README: all listed values are machine-learned estimates of what the stated method would give and should not be cited as calculations or measurements. Some random noise has been added.

The energy of segregation (dopant at the optimal interface site minus dopant in the semiconductor) for an interface between Pt3Si and SiGe(001) containing an interstitial vanadium atom (remark: an idealized interface), according to surrogate r2SCAN, is -2.1 eV.
The short answer is that the surrogate r2SCAN segregation energy per dopant atom for an interstitial Ru atom at the amorphous Y2O3/Si(001) interface (remark: an idealized interface; a learned potential made the glass) is -0.4 eV.
The table lists the surrogate r2SCAN interface segregation energy (lowest-energy interface site minus semiconductor bulk site) for the Y5Ge3/Si(111) heterointerface hosting interstitial Zr (remark: an idealized interface) as -2.0 eV.
Our surrogate r2SCAN estimate of the dopant segregation energy (positive if the dopant prefers the semiconductor interior to every interface site) for Be on the Si sublattice at the buried interface of HfNi2Si2-covered Si(111) (remark: an idealized interface) is -1.43 eV.
In the surrogate r2SCAN description of a single Pt interstitial sitting between the Sc3Si5 (AlB2 type with ordered vacancies) film and the SiGe(001) surface (remark: an idealized interface), the segregation energy (negative when the best interface site is more stable than a site inside the semiconductor) is -3.0 eV.
